Estimates from a network trained on simulations (not first-principles results).

[ML-GW (G0W0@HSE06)] As14 Cr1 Li8 O4 in C2: predicted electronic band gap = 1.36 eV
[ML-r2SCAN+U] F7 Fr3 Pu1 in Cmm2: conduction-band effective mass = 39 m₀
[ML-r2SCAN+rVV10 with HSE06 band edges] Fm-3m BaF2(111) on P42/mnm TiO2(101): valence-band offset (BaF₂ minus TiO₂) = -2.95 eV
[ML-r2SCAN+rVV10] two-layer TlSiTe₃ (remark: this method failed a lab check): ideal work of separation = 0.307 J/m^2